Learned estimates of DFT results for materials that may not exist

Li2Ca3Ba2Te4S2 (#166)
functional: ML-r2SCAN+rVV10
K0: 40.3 GPa

Sm7Fe2GeMo7Cl7O33 (#82), at 300 K
functional: ML-r2SCAN
κL (isotopically pure): 1.46 W/(m·K)

gallium selenide (#160), O_Se, in the growth that favours it most
functional: ML-r2SCAN+rVV10 with HSE06 band edges
remark: further charges may be stable
E_form (EF at midgap): 0.89 eV

LaSiO3 (#167)
functional: ML-r2SCAN+U
G: 61 GPa

FeBr2Cl (#44)
functional: ML-r2SCAN+U+rVV10
CBM effective mass: 11.0 mₑ

YCuSn2 (P4/nmm)
functional: ML-r2SCAN
bulk resistivity at room temperature: 24.7 μΩ·cm

Sn4SeTe3 (#6)
functional: ML-r2SCAN and r2SCAN+rVV10
clamped-ion dielectric permittivity ε(∞): 23.1

(1 1 0) intermetallic Ni3Zn surface (#221)
functional: ML-r2SCAN
work function: 4.44 eV

Sm3Sb2PdRh (#63)
functional: ML-r2SCAN+rVV10
plasma frequency ωp: 2.03 eV

CaGeSe2 (Pmc21)
functional: ML-r2SCAN and r2SCAN+rVV10
clamped-ion dielectric permittivity ε(∞): 11.7

silicon diarsenide (#55), S_As
functional: ML-HSE06
remark: further charges may be stable
(0/1+) defect level above the top of the valence band: 1.24 eV

Cs2Cu2CrTe4 (cesium copper chromium telluride) (#9)
functional: ML-r2SCAN+rVV10
predicted energy band gap: 0.00 eV

bilayer Ta2NiS6
functional: ML-r2SCAN+rVV10
remark: this method failed a lab check
interlayer separation energy: 0.328 J/m^2

Li3Mn6Zn12Pd2Pt4 (#164)
functional: ML-r2SCAN, quasi-harmonic to first order
r²SCAN orientation-averaged coefficient of linear thermal expansion at room temperature: 16.3 ppm/K

BaNa4ScAuSe3S6 (Cmcm)
functional: ML-r2SCAN+rVV10
enthalpy of formation: -1.22 eV/atom

cubic lead selenide (111)/orthorhombic silicon disulfide (100) interface
functional: ML-r2SCAN+rVV10 with HSE06 band edges
VBO (PbSe − SiS2): 3.03 eV

Cu(111) on ZrO2(−111) (baddeleyite structure)
functional: ML-r2SCAN+rVV10 with HSE06 band edges
n-type SBH: 1.55 eV

(1 1 2) intermetallic Ti2CrNi surface (#123)
functional: ML-r2SCAN
γ_surf: 2.20 J/m^2

intermetallic Zn6IrRu (#147)
functional: ML-r2SCAN
G: 47.3 GPa

In0.3125Al0.6875As/In0.8125Al0.1875As0.3125P0.6875 on CdSe(001)
functional: ML-HSE06 + SOC
remark: this method failed a lab check
CBO (In0.8125Al0.1875As0.3125P0.6875 − In0.3125Al0.6875As): -0.35 eV

Al8As7P (F-43m), interstitial Al, in the growth that favours it most
functional: ML-r2SCAN+rVV10 with HSE06 band edges
remark: further charges may be stable
E_form (EF at midgap): 2.77 eV

Ag2InSbSe4 (#119)
functional: ML-r2SCAN+rVV10
plasma frequency ωp: 1.57 eV

TiSi3 (titanium silicide) (#63)
functional: ML-r2SCAN
predicted energy band gap: 0.00 eV

RaGeO3 (#194)
functional: ML-HSE06
remark: without LO-TO splitting
ω_max(Γ): 726 cm^-1